Output of a DFT surrogate for materials that may not exist

Calculations on TiN (001) on MgCO3 (10−14) (calcite type) with ML-r2SCAN+rVV10 (remark: this method failed a lab check) yield a work of separation of 0.52 J m-2.